A machine-learned model estimated all of the following values to approximate the stated functional; they are not calculations or measurements. Some random noise has been added.

What does ML-predicted HSE06 give for the defect-defect binding energy of the first-neighbour pair formed by Pd occupying one Hf site and As occupying one O site in polar orthorhombic HfO2 (remark: all defects neutral)? 3.2 eV.
Estimated pair binding energy (neutral charge states, negative if unbound) for the nearest-neighbour configuration of Re at a site normally held by Si and the Ti_Si substitutional defect in 3C-SiC (ML-predicted HSE06): 0.3 eV.
Entry for one Pd atom in place of a host Al atom immediately neighbouring one Nb atom in place of a host Al atom in AlAs: ML-predicted HSE06 association energy (energy released on pairing, with all species neutral) = 1.0 eV.
The value we adopt for the ML-predicted r2SCAN work of adhesion (energy per area to part the interface into relaxed surfaces, leaving the impurity where the energy is lower) of the Cr(110)/YAlO3(001) (orthorhombic perovskite structure) interface after the addition of Cl at 9.0 atoms per nm² (remark: not checked against measurements) is about 0.11 J/m².
For the best-site segregation energy (interface minus semiconductor interior) for the Al/SiGe(001) interface with the Hf_i defect (remark: an idealized interface), the ML-predicted r2SCAN value is -2.91 eV.
The entry for an extra W atom between lattice sites at the interface of Si(110) with an overlayer of W (bcc) (remark: an idealized interface) records the ML-predicted r2SCAN dopant segregation energy as -2.0 eV.
Question: For the Pt_i defect at the plane of contact between amorphous In0.8Nb0.2O1.7 and Si(001) (remark: an idealized interface; a learned potential made the glass), what is the bulk-to-interface transfer energy (dopant energy at the best interface site minus that in the semiconductor) in ML-predicted r2SCAN? Answer: -1.2 eV.
Turning to Al at an interstitial site located at the Si(001)/NbAu2 boundary (remark: an idealized interface), the ML-predicted r2SCAN segregation energy (minimum dopant energy over interface sites minus its energy within the semiconductor) amounts to -2.7 eV.
